{"formula": "YTi2Te4", "sg": "C2/m", "xc": "ML-PBEsol", "phonon-limited resistivity at 300 K [μΩ cm]": 140}
{"formula": "Mg3B18C2", "sg": "P-6m2", "case": "temperature: 300", "xc": "ML-r2SCAN+rVV10", "mean lattice thermal conductivity with one isotope of each element at 300 K by the Boltzmann equation in r2SCAN [W/(m K)]": 20.2}
{"formula": "Ga2PtCaO5", "sg": "C2/m", "xc": "ML-r2SCAN", "mean electron effective mass [m_e]": 0.51}
{"formula": "rhombohedral PZO", "sg": "R3c", "xc": "ML-r2SCAN+rVV10", "bulk modulus [GPa]": 113}
{"formula": "Ga2Zn7Be5Sb2P8", "sg": "P2_1/c", "xc": "ML-r2SCAN", "electronic permittivity by r2SCAN": 12.5}
{"formula": "LiAcF4", "sg": "I41/a", "xc": "ML-r2SCAN", "remark": "without LO-TO splitting", "highest zone-center phonon frequency [cm-1]": 479}
{"formula": "MoSiP3O11", "sg": "R-3c", "case": "neutral O vacancy, O-rich", "xc": "ML-r2SCAN", "formation energy [eV]": 4.49}
{"formula": "P (010)/PtS2 (0001) heterostructure", "xc": "ML-r2SCAN+rVV10 with HSE06 band edges", "valence offset (film less substrate) [eV]": 0.90}